# Learned estimates of DFT results for real and hypothetical materials

When amorphous Sc-doped SiO₂ (23 cation % Sc) is calculated with ML-r²SCAN (remark: a learned potential made the glass), the predicted gap with tail states is 4.41 eV.
We ran ML-r²SCAN on Au₂BeCaCd₂O₁₂ [P3̄1m] and found that its optical dielectric constant calculated with r2SCAN is 5.73.